Estimated by a model fitted to DFT

## vanadium (100) (Im-3m)/AuSn (10-10) (P6₃/mmc)
ML-predicted r2SCAN+rVV10 results
work per unit area to separate the interface into two free surfaces: 3.18 J m-2

## I4/mcm Ta2Si(112) on Pm-3m ScAl3(111)
ML-predicted r2SCAN+rVV10 results
work per unit area to separate the interface into two free surfaces: 3.33 J m-2